Predictions of a model fitted to DFT for real and hypothetical materials (not calculations):

Compound, Method, Remark, Result
"MoS₂(0001) [R3m]/ZnGa₂S₄(100) [I4̄] heterojunction, coincidence cell 2", ML-r²SCAN+rVV10 with HSE06 band edges, -, valence band step from ZnGa₂S₄ to MoS₂ 2.38 eV
"F-43m InSb(110) on Fm-3m SrTe(100), fit 2", ML-r²SCAN+rVV10 with HSE06 band edges, -, valence band step from SrTe to InSb 0.81 eV
"GeSb₂Te₄(0001) [R3̄m]/InSe(0001) [P6₃/mmc] heterojunction, coincidence cell 2", ML-r²SCAN+rVV10 with HSE06 band edges, -, valence band step from InSe to GeSb₂Te₄ 0.98 eV
"I-4 Cu2ZnGeTe4(001) on P213 ZrOS(100), fit 2", ML-r²SCAN+rVV10 with HSE06 band edges, -, valence band step from ZrOS to Cu₂ZnGeTe₄ 1.77 eV
KBr(100) [Fm3̄m]/LaSeF(0001) [P6₃/mmc] heterojunction, ML-r²SCAN+rVV10 with HSE06 band edges, -, valence band step from LaSeF to KBr -1.92 eV
P63/mmc MoSe2(0001) on P42/mmc PtS(112), ML-r²SCAN+rVV10 with HSE06 band edges, -, valence band step from PtS to MoSe₂ -0.03 eV
AgTcO₄(112) [I4₁/a]/HfO₂(010) [Pbca] heterojunction, ML-r²SCAN+rVV10 with HSE06 band edges, -, valence band step from HfO₂ to AgTcO₄ 0.41 eV
SnO(001) [P4/nmm]/Ba₂HfS₄(001) [I4/mmm] heterojunction, ML-r²SCAN+rVV10 with HSE06 band edges, -, valence band step from Ba₂HfS₄ to SnO 0.94 eV
BaO(100) [Fm3̄m]/LaBr₃(112̄0) [P6₃/m] heterojunction, ML-r²SCAN+rVV10 with HSE06 band edges, -, valence band step from LaBr₃ to BaO 2.91 eV
RbO(001) [Immm]/ZrO₂(100) [P4₂/nmc] heterojunction, ML-r²SCAN+rVV10 with HSE06 band edges, -, valence band step from ZrO₂ to RbO 4.27 eV
SrF₂(111) [Fm3̄m]/Bi₂Sn₂O₇(110) [Fd3̄m] heterojunction, ML-r²SCAN+rVV10 with HSE06 band edges, -, valence band step from Bi₂Sn₂O₇ to SrF₂ -2.73 eV
GaSe(0001) [P6̄m2]/CsBr(110) [Pm3̄m] heterojunction, ML-r²SCAN+rVV10 with HSE06 band edges, -, valence band step from CsBr to GaSe 0.83 eV
HfO₂(001) [P4₂/nmc]/YScO₃(001) [Pnma] heterojunction, ML-r²SCAN+rVV10 with HSE06 band edges, -, valence band step from YScO₃ to HfO₂ -0.65 eV
SrHfO₃(101) [Pnma]/La₂Zr₂O₇(110) [Fd3̄m] heterojunction, ML-r²SCAN+rVV10 with HSE06 band edges, -, valence band step from La₂Zr₂O₇ to SrHfO₃ 0.07 eV
"Fm-3m LiI(100) on F-43m InP(111)A, fit 3", ML-r²SCAN+rVV10 with HSE06 band edges, -, valence band step from InP to LiI -1.26 eV
WO₃(001) [P4/nmm]/MnS(100) [Fm3̄m] heterojunction, ML-r²SCAN+rVV10 with HSE06 band edges, -, valence band step from MnS to WO₃ -1.93 eV
"Gd₂O₃(110) [Ia3̄]/Ge(100) [Fd3̄m] heterojunction, coincidence cell 4", ML-r²SCAN+rVV10 with HSE06 band edges, 4f levels left out, valence band step from Ge to Gd₂O₃ -3.66 eV
BiOI(001) [P4/nmm]/Sc₂O₃(110) [Ia3̄] heterojunction, ML-r²SCAN+rVV10 with HSE06 band edges, -, valence band step from Sc₂O₃ to BiOI -0.38 eV
Bi₂OS₂(001) [P4/nmm]/CaTe(100) [Fm3̄m] heterojunction, ML-r²SCAN+rVV10 with HSE06 band edges, -, valence band step from CaTe to Bi₂OS₂ -0.71 eV
GaN(101̄0) [P6₃mc]/AgBr(100) [Fm3̄m] heterojunction, ML-r²SCAN+rVV10 with HSE06 band edges, -, valence band step from AgBr to GaN -0.47 eV
"Sr₂Ta₂O₇(010) [Cmcm]/Si(111) [Fd3̄m] heterojunction, coincidence cell 3", ML-r²SCAN+rVV10 with HSE06 band edges, -, valence band step from Si to Sr₂Ta₂O₇ -3.48 eV
Bi₂OS₂(001) [P4/nmm]/CdS(100) [F4̄3m] heterojunction, ML-r²SCAN+rVV10 with HSE06 band edges, -, valence band step from CdS to Bi₂OS₂ 0.21 eV
AgBr(100) [Fm3̄m]/Sr₃Ti₂O₇(001) [I4/mmm] heterojunction, ML-r²SCAN+rVV10 with HSE06 band edges, -, valence band step from Sr₃Ti₂O₇ to AgBr 1.04 eV
InGa₃N₄(010) [Cm] [wurtzite (11-20)]/GeS₂(001) [P2₁/c] heterojunction, ML-r²SCAN+rVV10 with HSE06 band edges, -, valence band step from GeS₂ to InGa₃N₄ 1.36 eV
"BeO(101̄0) [P6₃mc]/CuGaSe₂(103) [I4̄2d] heterojunction, coincidence cell 2", ML-r²SCAN+rVV10 with HSE06 band edges, -, valence band step from CuGaSe₂ to BeO -3.49 eV
AgAlO₂(112̄0) [P6₃/mmc]/BeS(110) [F4̄3m] heterojunction, ML-r²SCAN+rVV10 with HSE06 band edges, -, valence band step from BeS to AgAlO₂ -0.56 eV
CdSe(112̄0) [P6₃mc]/CaGeN₂(001) [I4̄2d] heterojunction, ML-r²SCAN+rVV10 with HSE06 band edges, -, valence band step from CaGeN₂ to CdSe 0.18 eV
"Fm-3m Li2O(111) on R-3m RbGdS2(10-14), fit 2", ML-r²SCAN+rVV10 with HSE06 band edges, 4f levels left out, valence band step from RbGdS₂ to Li₂O -0.74 eV
"I-42d AgInSe2(101) on Fm-3m RbH(100), fit 2", ML-r²SCAN+rVV10 with HSE06 band edges, -, valence band step from RbH to AgInSe₂ 0.21 eV
"PbF₂(110) [Fm3̄m]/RbSmS₂(101̄4) [R3̄m] heterojunction, coincidence cell 2", ML-r²SCAN+rVV10 with HSE06 band edges, 4f levels left out, valence band step from RbSmS₂ to PbF₂ -2.24 eV
NaCl(100) [Fm3̄m]/CaMoO₄(001) [I4₁/a] heterojunction, ML-r²SCAN+rVV10 with HSE06 band edges, -, valence band step from CaMoO₄ to NaCl 0.34 eV
R-3m RbErS2(10-14) on F-43m GaAs(110), ML-r²SCAN+rVV10 with HSE06 band edges, 4f levels left out, valence band step from GaAs to RbErS₂ -1.24 eV